# Output of a DFT surrogate for real and hypothetical materials

Sr2TaSbO6 (I4/m) by ML-r2SCAN+U => F_vib including zero-point energy at 298 K 10 meV/atom
C8H10Br2MnZr4O2 (C2/c) by ML-r2SCAN+rVV10 => F_vib including zero-point energy at 298 K 144 meV/atom
Ca3Mg9Zn3P10 (P-1) by ML-r2SCAN+rVV10 => F_vib including zero-point energy at 298 K 2 meV/atom
YbZn3FeCuSn (P-6m2) by ML-r2SCAN => F_vib including zero-point energy at 298 K -41 meV/atom